None of the values below was calculated or measured; each is a machine-learned estimate of what the named method would yield. Some random noise has been added.

The entry for the defect in diamond-cubic Ge (Fd-3m) made by adding interstitial Ti to the vacancy-dopant cluster S3V records the ML-HSE06 trapping energy (energy released when the neutral cluster binds one more neutral interstitial) as about 2.28 eV.
The ML-HSE06 binding energy of the added interstitial for interstitial H bound to a dopant-vacancy complex of composition Se2V in diamond cubic Si (Fd-3m) (remark: all defects neutral) is 2.2 eV.
Estimated energy of segregation (dopant at the optimal interface site minus dopant in the semiconductor) for the Cl interstitial at the silicon(110) face beneath a layer of diplatinum silicide (remark: an idealized interface) (ML-r2SCAN): about -3.0 eV.
In ML-r2SCAN+rVV10, the relaxed separation energy per unit area associated with a film of lanthanum(111) on palladium monosilicide (011) with a sheet density of 3.4e14 Mg atoms per cm² at the interface (remark: this method has passed no lab check, and failed one on pairs that react) is 2.9 J m-2.
The ML-HSE06 prediction for the E$_{bind}$ (neutral pair from neutral constituents, energy cost of separating the pair) of a nearest-neighbor Si$_\text{O}$–Si$_\text{O}$ pair in bixbyite In$_{2}$O$_{3}$ (Ia$\bar{3}$, #206) is 0.4 eV.
With exchange and correlation described by ML-HSE06, the neutral-interstitial binding energy for a cluster of four Bi substituted next to a vacancy in diamond-cubic Ge (Fd3̄m) with interstitial vanadium attached is 1.1 eV.
We report the ML-HSE06 pairing energy (positive means attraction) for neutral defects for an aluminum interstitial defect complexed with a lithium interstitial defect in zincblende SiGe (ordered alloy phase) as 1.1 eV.
Method: ML-HSE06; property: trap binding energy (last interstitial only, all species neutral, positive if trapped); structure: the complex formed when interstitial W joins the vacancy-dopant cluster Sb2V in diamond cubic Si (Fd-3m); value: 2.7 eV.
Note on tantalum(110) in contact with beryllium oxide (11-20) across an interface containing 1.1e15 S atoms per square centimetre (remark: this method failed a lab check: a work of adhesion's change between two substrates): interfacial work of separation (both surfaces relaxed, impurity retained by the one that binds it more strongly) with ML-r2SCAN+rVV10 is about 0.48 J m-2.
What does ML-r2SCAN give for the work of separation (relaxed separated slabs minus the joined interface, per unit area, with the impurity on its preferred side) of the aluminum(111)/MgB-terminated magnesium diboride (10-14) junction incorporating 1.1e15 H atoms per square centimetre (remark: not checked against measurements)? 0.9 J m-2.
Our ML-r2SCAN estimate of the work of separation for scandium(0001) on bixbyite-type indium oxide (110) with 4.1 S atoms per square nanometre between them (remark: not checked against measurements) is 4.8 J m-2.
With exchange and correlation described by ML-r2SCAN, the interfacial dopant segregation energy for interstitial Zn in the interfacial region of HfRu/silicon(001) (remark: an idealized interface) is -2.22 eV.
For the binding energy Eb for neutral defects (positive = bound) of a missing O atom complexed with a Hf interstitial in tetragonal germanium dioxide, ML-HSE06 yields 1.4 eV.
The ML-r2SCAN+rVV10 functional places the relaxed work of separation for niobium(110)/hafnium monosilicide (210) with F at 10.4 atoms per nm² between film and substrate (remark: this method has passed no lab check, and failed one on pairs that react) at 1.1 J m-2.
